ML-r²SCAN predicts that Cs2Ti(SbO3)6 (R-3) (300 K) has an isotopically pure lattice thermal conductivity of 4.2 W/(m K).
ML-r²SCAN predicts that La3Ga (Pm-3n) has a formation energy of -0.32 eV per atom.
ML-HSE06 + spin-orbit coupling gives the junction between In0.5625Ga0.4375As0.875P0.125 and Al0.5Ga0.5As0.1875P0.8125 on GaAs(001) (remark: this method failed a lab check) an electron barrier from the first layer into the second of 0.34 eV.
ML-r²SCAN+rVV10 predicts that Ta–W–Al–Hf–O glass (11.2 at.% Ta, 10.9 at.% W, 4.9 at.% Al, 1.7 at.% Hf and 71.3 at.% O) (remark: a learned potential made the glass) has a formation energy of -2.72 eV/atom.
ML-r²SCAN+U on a learned potential's paths predicts that Cr migration by the interstitial mechanism in CrWO4 (C2/m) (charge: 3, path: the easiest) has a migration barrier of 1.33 eV.
ML-LDA predicts that RbAuZn (P-3m1) has a formation energy of -0.16 eV per atom.
ML-r²SCAN+rVV10 gives ZnInGeAs3 (I-42d) a bulk modulus of 67 GPa.
ML-HSE06 predicts that CsCa2NpO5 (Immm) has a predicted band gap of 3.04 eV.
ML-r²SCAN gives Zr2Si on AlSb(001) an interface energy of 0.71 J/m².
ML-r²SCAN gives BaCo4Sn6 (I-42m) a plasma frequency of 2.16 eV.
ML-r²SCAN+rVV10 predicts that CuPd(110) on W5Si3(101) (W5Si3 structure) (remark: this method failed a lab check) has a work of separation of 3.94 J/m².
ML-r²SCAN predicts that a neutral Zn vacancy in Mg2Zn2In (Cmmm) (Zn-rich) has a formation energy of 0.45 eV.
ML-r²SCAN+rVV10 predicts that the (10-17) surface of Sc3ZrIr4 (R-3m) has a surface energy of 2.09 J/m².
ML-r²SCAN on a learned potential's paths gives Zr migration by the vacancy mechanism in ZrSi9Ni (R-3m) (charge: 2, path: the easiest) a migration barrier of 2.74 eV.
ML-r²SCAN+rVV10 gives α-Ga(001) deposited on hexagonal WSe2(0001) (remark: this method failed a lab check) a work of separation of 0.38 J/m².
ML-r²SCAN predicts that Hf2Zr8B6C3Cl5 (Amm2) has a shear modulus of 52 GPa.
ML-r²SCAN+rVV10 with HSE06 band edges gives tetragonal W5Si3(101) on top of hexagonal BN(0001) (remark: this method failed a lab check) an electron barrier of 2.55 eV.
ML-r²SCAN+rVV10 predicts that Al–Zn–Si–O glass (26.3 at.% Al, 8.1 at.% Zn, 6.1 at.% Si and 59.6 at.% O) (remark: a learned potential made the glass) has a formation energy of -2.90 eV/atom.
ML-r²SCAN with HSE06 band edges gives the point defect Nb_W in MgWO4 (P2/c) (growth conditions most conducive to defect formation) (remark: further charges may be stable) a formation energy with Fermi level in mid gap of 0.80 eV.
ML-r²SCAN with hybrid band edges gives Ge0.3Zr0.7O2 on a 4H-SiC substrate (remark: a learned potential made the glass; this method failed a lab check) an electron barrier of 0.61 eV.
ML-r²SCAN+rVV10 with HSE06 band edges predicts that a Be(0001)/LaScO3(100) stack has an electron barrier of 2.04 eV.
ML-HSE06 predicts that the (001) surface plane of HfF4 (I4_1/amd) (from the bulk band edges) has an ionization energy of 11.95 eV.
ML-r²SCAN+U gives Sr2La2GaFeO8 (P4/nmm) an electron effective mass of 6.2 electron masses.
ML-r²SCAN+U gives the point defect V_O^× in B3GaTi3O12 (Pm) (in the oxygen-rich limit) a formation energy of 4.50 eV.
an ML model of a dielectric-dependent hybrid + spin-orbit coupling gives β-AlGaO3/β-Al0.5In0.25Ga1.25O3 on β-Al1.25In0.25Ga0.5O3(001) (remark: this method failed a lab check) an electron barrier from the first layer into the second of -0.77 eV.
ML-r²SCAN+rVV10 with HSE06 band edges predicts that the ML PtSe2/Au(110) interface (remark: this method failed a lab check) has an electron barrier of 0.79 eV.
ML-r²SCAN+rVV10 predicts that bcc Ta(100) deposited on trigonal Ag2BaS2(0001) (remark: this method failed a lab check) has a work of separation of 2.49 J/m².
ML-r²SCAN+rVV10 with HSE06 band edges gives the orthorhombic GeS(100)/hexagonal GaS(0001) heterojunction a valence offset (film less substrate) of 1.00 eV.
ML-r²SCAN with HSE06's shift gives Si–B–O–N glass (35.2 at.% Si, 2.2 at.% B, 40 at.% O and 22.5 at.% N) (remark: a learned potential made the glass; this method failed a lab check) a predicted Tauc gap of 5.33 eV.
ML-r²SCAN predicts that Li4Te7W4S7 (P-1) has an electronic permittivity by r2SCAN of 7.82.
ML-r²SCAN gives the (010) surface plane of CuMn2GaTe4 (Pc) an ionization energy of 5.26 eV.
ML-HSE06 + spin-orbit coupling predicts that the junction between Ga0.5625In0.4375As and InAs on AlSb(001) (remark: this method failed a lab check) has a hole barrier from the first layer into the second of 0.20 eV.